Approximate values from a learned model for materials that may not exist.

[ML-r2SCAN+rVV10] CoS (R-3m): magnetic moment per atom = 0.001 Bohr magnetons per atom
[ML-r2SCAN with HSE06 band edges] Na3BP2 (P21/c, #14), point defect Ce_Na, under the most favorable growth conditions for the defect (remark: further charges may be stable): formation energy E_f of the defect with charge +2 for a Fermi level at the top of the valence band = -0.06 eV
[ML-r2SCAN shifted to the HSE06 gap] Rb3AgSi4 (Pmmn, #59): refractive index at 589 nm for light polarized along c = 4.03
[ML-r2SCAN] BeAlTiN3 (Cc, #9): highest piezoelectric d constant for shear deformation = 13.1 pC/N
[ML-r2SCAN+rVV10] C10H6Br2 (Pnma, #62): predicted minimum direct energy gap = 2.66 eV
[ML-r2SCAN+rVV10 and r2SCAN] KGaTe2 (I-42d): 66 component of the elastic stiffness tensor in Voigt notation = 8.7 GPa
[ML-HSE06] Ra2Cr3B2Cl8F8 (I4/mcm, #140): predicted Eg^SOC = 4.04 eV
[ML-r2SCAN] Co3Te2Se6 (R-3, #148): atomisation energy per atom including spin-orbit effects = 3.15 eV/atom
[ML-r2SCAN] BaGeGa2Se6 (P1, #1): ionic part of the relative permittivity = 7.7
[ML-r2SCAN] BrF5 (I4): cell volume per atom = 15.0 Å^3/atom
[ML-r2SCAN] ordered Zr2CoAs0.5P0.5 (Pm, #6): largest intraband plasma frequency = 2.83 eV
[ML-r2SCAN] Y2Bi3Mg (P-3m1): hyperbolic spectral bandwidth Δ(ħω) = 0.000 eV